Pd₂Ge deposited on diamond(001) by ML-r²SCAN with HSE06 band edges (remark: this method failed a lab check) -> electron barrier 4.47 eV